Machine-learning estimates, not calculations

Calculations on the Ta$_2$GaC (0001)/Ta$_2$N (11$\bar{2}$$\bar{1}$) interface with ML-estimated r2SCAN+rVV10 yield a work per unit area to separate the interface into two free surfaces of 5.18 J/m2.